{"formula": "Zr2SeS5", "sg": "Pm", "xc": "ML-r²SCAN+rVV10", "conduction-band effective mass [m_0]": 0.70}
{"formula": "amorphous Ta50Fe33Y17 oxynitride with 40% N", "xc": "ML-r²SCAN with HSE06's shift", "remark": "a learned potential made the glass; this method failed a lab check", "estimated Tauc bandgap Eg [eV]": 3.28}
{"formula": "YNiZn", "sg": "Pnma", "case": "(100) surface", "xc": "ML-r2SCAN", "WF [eV]": 2.79}
{"formula": "VNF2", "sg": "Cc, no. 9", "xc": "ML-r²SCAN+U", "estimated band gap Eg [eV]": 1.75}